Estimates for ideal, clean interfaces

- rhombohedral Ti5Al2C3(0001)/orthorhombic CaAg(010) interface: surrogate r2SCAN+rVV10 work of separation 1.95 J/m²
- hexagonal Cd(0001)/rhombohedral RbPrSe2(10-11) interface: surrogate r2SCAN+rVV10 (remark: this method failed a lab check: work of separation) work of separation 0.34 J/m²
- Mg(0001)–Ti-terminated 211 MAX-type Ti2SC(0001) interface: surrogate r2SCAN+rVV10 (remark: this method has passed no lab check, and failed one on pairs that react) work of separation 2.58 J/m²
- P63mc ZnS(0001)A on R-3m KErTe2(0001): surrogate r2SCAN+rVV10 work of separation 0.33 J/m²